{"formula": "HfZr3Pt2", "sg": "F-43m, No. 216", "xc": "ML-r2SCAN", "bulk modulus [GPa]": 147}